ML estimates for real and hypothetical materials (not simulated directly)

crystal  space group  method  conduction-band effective mass [m_e]
orthorhombic CoFeVY₂O₈  Pmm2  ML-r2SCAN+U  6
Li9NO3  Pm-3m  ML-r²SCAN  0.5
monoclinic Tl₆Ho₂As₂S₁₁  P2₁/m  ML-r2SCAN+rVV10  0.7
trigonal PuRhAcO₆  P312  ML-r2SCAN+U  18
triclinic YLaCs₂H₂I₄Cl₄  P1̄  ML-r2SCAN+rVV10  10
orthorhombic TiLi₂Cs₂Se₄  C222  ML-r2SCAN+rVV10  1.8
triclinic ordered KIn₀.₅Ga₀.₅Cl₂  P1  ML-r2SCAN+rVV10  1.0
orthorhombic CuZnKSe₂  Cmme  ML-r2SCAN+rVV10  0.4
monoclinic RuMoLaCaO₆  Pc  ML-r2SCAN+U  5
monoclinic SnZr₂O₅  P2₁/c  ML-HSE06 with spin-orbit coupling where it matters, over all directions  1.2
triclinic C₂₄H₂₄F₆O₈S₂Zn  P1̄  ML-r2SCAN+rVV10  8
monoclinic Mg₂Na₃AsO₆  C2/m  ML-r2SCAN+U  0.4
KSrMoO4  Pnma  ML-r2SCAN+U  3
monoclinic Ga₃BaH₄I₇  C2/m  ML-r²SCAN  0.7
Zn2Y2O5  R3m  ML-r²SCAN  0.4
monoclinic C₁₄H₈O₂  P2₁/c  ML-r2SCAN+rVV10  4